Estimated by a model fitted to DFT

tetragonal TaRu(111) on top of orthorhombic Pd2B(101) by ML-predicted r²SCAN+rVV10 => work of separation 4.05 J m⁻²
cubic MgSe(100) on top of cubic GeTe(100) by ML-predicted r²SCAN+rVV10 => work of separation 0.28 J m⁻²
hexagonal Ti2GaN(0001) on top of rhombohedral RbSmO2(0001) by ML-predicted r²SCAN+rVV10 (remark: this method failed a lab check: work of separation) => work of separation 0.45 J m⁻²
R3m MoS2(0001) on P42/m La2Pd2O5(110) by ML-predicted r²SCAN+rVV10 => work of separation 0.65 J m⁻²
rhombohedral Mo3Te4(11-20) on top of cubic AlAs(110) by ML-predicted r²SCAN+rVV10 (remark: this method failed a lab check: work of separation) => work of separation 0.55 J m⁻²
W(110) (Im-3m) on top of cubic DyH2(110) by ML-predicted r²SCAN+rVV10 => work of separation 2.6 J m⁻²
tetragonal RuO2(100) on top of hexagonal BaAgP(0001) by ML-predicted r²SCAN+rVV10 (remark: this method failed a lab check: work of separation) => work of separation 1.38 J m⁻²
AgMg(110)–C54-type TiSi2(111) interface by ML-predicted r²SCAN+rVV10 (remark: this method has passed no lab check, and failed one on pairs that react) => work of separation 1.61 J m⁻²
cubic ZrRu(100) on top of monoclinic TaSb2(20-1) by ML-predicted r²SCAN+rVV10 => work of separation 2.92 J m⁻²
hexagonal LaZn5(0001) on top of orthorhombic Cu2SnTe3(121) by ML-predicted r²SCAN+rVV10 => work of separation 1.66 J m⁻²
tetragonal Ir3Si(101) on top of monoclinic In2Si2O7(110) by ML-predicted r²SCAN+rVV10 (remark: this method failed a lab check: work of separation) => work of separation 1.62 J m⁻²
hexagonal NiSb(10-10) on top of cubic ScSe(100) by ML-predicted r²SCAN+rVV10 => work of separation 1.17 J m⁻²
cubic Ba3SnO(100) on top of orthorhombic Sb2S3(100) by ML-predicted r²SCAN+rVV10 (remark: this method failed a lab check: work of separation) => work of separation 1.58 J m⁻²
Sr(001)–ZrSi(111) interface by ML-predicted r²SCAN+rVV10 (remark: this method has passed no lab check, and failed one on pairs that react) => work of separation 1.46 J m⁻²
La(111)–SrF2(110) interface by ML-predicted r²SCAN+rVV10 (remark: this method failed a lab check: a work of adhesion's change between two substrates) => work of separation 0.9 J m⁻²
Au(001)–Y2Si2O7(111) interface by ML-predicted r²SCAN+rVV10 (remark: this method failed a lab check: a work of adhesion's change between two substrates) => work of separation 0.68 J m⁻²